Formula & Theory & Remark & Schottky barrier Φn [eV] \\
\hline
IrO2(110)/BiOI monolayer & ML-r²SCAN+rVV10 with HSE06 band edges & this method failed a lab check & 0.0 \\